Surrogate-model predictions

Q: What does estimated r2SCAN+rVV10 give for a film of YIr2(111) on NbPd3(001)?
A: The work per unit area to separate the interface into two free surfaces is 4.17 J m⁻².

Task: estimate the estimated r2SCAN+rVV10 result for Cmce Ga(001) on P63/mmc Zr(0001).
Answer: work per unit area to separate the interface into two free surfaces 3.27 J m⁻²

Task: estimate the estimated r2SCAN+rVV10 result for a film of BaNbO3(100) on LaTe(100).
Answer: work per unit area to separate the interface into two free surfaces 1.15 J m⁻²

Task: estimate the estimated r2SCAN+rVV10 result for a film of NbAs(103) on body-centered cubic W(110).
Answer: work per unit area to separate the interface into two free surfaces 3.63 J m⁻²

Task: estimate the estimated r2SCAN+rVV10 result for a film of TiPtSn(110) on BeO(10-10).
Answer: work per unit area to separate the interface into two free surfaces 1.31 J m⁻²

Q: What does estimated r2SCAN+rVV10 give for Re(0001) on SrVO3(110) (cubic perovskite structure) (remark: this method has passed no lab check, and failed one on pairs that react)?
A: The reversible work per unit area to separate the interface into two free surfaces is 1.63 J m⁻².

Task: estimate the estimated r2SCAN+rVV10 result for a film of Re(10-11) on ZrGeTe4(010) (remark: this method failed a lab check: work of separation).
Answer: work per unit area to separate the interface into two free surfaces 2.3 J m⁻²

Task: estimate the estimated r2SCAN+rVV10 result for a film of VFeSb(100) on LiH(100).
Answer: work per unit area to separate the interface into two free surfaces 1.24 J m⁻²

Q: What does estimated r2SCAN+rVV10 give for a film of Al(110) on Nb5Te4(110)?
A: The work per unit area to separate the interface into two free surfaces is 0.83 J m⁻².

Q: What does estimated r2SCAN+rVV10 give for a film of Ho(0001) on Fe3Al2Si3(001) (remark: this method failed a lab check: work of separation)?
A: The work per unit area to separate the interface into two free surfaces is 3.39 J m⁻².

Q: What does estimated r2SCAN+rVV10 give for a film of HgIn(11-20) on FeAl3Si2(100)?
A: The work per unit area to separate the interface into two free surfaces is 1.31 J m⁻².

Task: estimate the estimated r2SCAN+rVV10 result for a film of TiRu(110) on IrO2(101).
Answer: work per unit area to separate the interface into two free surfaces 5.04 J m⁻²

Q: What does estimated r2SCAN+rVV10 give for a film of WC(10-10) on Ba3MgNb2O9(01-11) (remark: this method failed a lab check: work of separation)?
A: The work per unit area to separate the interface into two free surfaces is 1.4 J m⁻².

Q: What does estimated r2SCAN+rVV10 give for a film of Ti5Te4(110) on YAg(111)?
A: The work per unit area to separate the interface into two free surfaces is 1.32 J m⁻².

Q: What does estimated r2SCAN+rVV10 give for Pnnm RuP2(010) on I-42d AgGaSe2(103)?
A: The work per unit area to separate the interface into two free surfaces is 1.23 J m⁻².

Task: estimate the estimated r2SCAN+rVV10 result for a film of NiCl2(0001) on Rb2SnCl6(111).
Answer: work per unit area to separate the interface into two free surfaces 0.23 J m⁻²

Q: What does estimated r2SCAN+rVV10 give for Fm-3m Pt(100) on Cmcm Y3Ge4(001)?
A: The work per unit area to separate the interface into two free surfaces is 4.38 J m⁻².

Task: estimate the estimated r2SCAN+rVV10 result for Pm-3m BaNbO3(110) on Pm-3m NbO(100).
Answer: work per unit area to separate the interface into two free surfaces 2.31 J m⁻²

Q: What does estimated r2SCAN+rVV10 give for calcite-type MgCO3(10−14) covered by CoAl(110) (remark: this method failed a lab check: a work of adhesion's change between two substrates)?
A: The reversible work per unit area to separate the interface into two free surfaces is 0.47 J m⁻².

Task: estimate the estimated r2SCAN+rVV10 result for P63/mmc PtSb(10-10) on Pm-3m TmMg(100).
Answer: work per unit area to separate the interface into two free surfaces 2.87 J m⁻²

Task: estimate the estimated r2SCAN+rVV10 result for a film of TaRu(101) on HfRu(100).
Answer: work per unit area to separate the interface into two free surfaces 5.14 J m⁻²

Task: estimate the estimated r2SCAN+rVV10 result for a film of HfRu(110) on rhombohedral Ga2O3(10-11) (remark: this method failed a lab check: work of separation).
Answer: work per unit area to separate the interface into two free surfaces 3.27 J m⁻²

Q: What does estimated r2SCAN+rVV10 give for Im-3m Fe(100) on Fm-3m Cu(111)?
A: The work per unit area to separate the interface into two free surfaces is 3.18 J m⁻².

Q: What does estimated r2SCAN+rVV10 give for a film of CoSn(10-10) on Co2FeSi(110)?
A: The work per unit area to separate the interface into two free surfaces is 3.45 J m⁻².

Q: What does estimated r2SCAN+rVV10 give for a film of In(001) on LaH2(111)?
A: The work per unit area to separate the interface into two free surfaces is 1.42 J m⁻².

Q: What does estimated r2SCAN+rVV10 give for a film of TmMg(100) on TiSi2(010) [Cmcm]?
A: The work per unit area to separate the interface into two free surfaces is 3.27 J m⁻².

Q: What does estimated r2SCAN+rVV10 give for a film of LaTe(100) on hexagonal CuAlO2(10-10) (remark: this method failed a lab check: work of separation)?
A: The work per unit area to separate the interface into two free surfaces is 0.73 J m⁻².

Q: What does estimated r2SCAN+rVV10 give for a film of Al(111) on ZnTiO3(0001) (remark: this method failed a lab check: work of separation)?
A: The work per unit area to separate the interface into two free surfaces is 1.18 J m⁻².

Q: What does estimated r2SCAN+rVV10 give for δ-MoN-type MoN(10−11) covered by Ba(110) (remark: this method has passed no lab check, and failed one on pairs that react)?
A: The reversible work per unit area to separate the interface into two free surfaces is 1.96 J m⁻².

Q: What does estimated r2SCAN+rVV10 give for TaN(10−11) (ε-TaN type) covered by RuAl(110) (remark: this method has passed no lab check, and failed one on pairs that react)?
A: The reversible work per unit area to separate the interface into two free surfaces is 3.61 J m⁻².

Task: estimate the estimated r2SCAN+rVV10 result for Ga2O3(0001) (corundum type) covered by Zr(0001) (remark: this method failed a lab check: a work of adhesion's change between two substrates).
Answer: reversible work per unit area to separate the interface into two free surfaces 2.59 J m⁻²

Task: estimate the estimated r2SCAN+rVV10 result for a film of PtCoO2(01-12) on SrBi2O4(100) (remark: this method failed a lab check: work of separation).
Answer: work per unit area to separate the interface into two free surfaces 0.67 J m⁻²